Ni₂P₃; ML-estimated highest phonon frequency; 460 cm⁻¹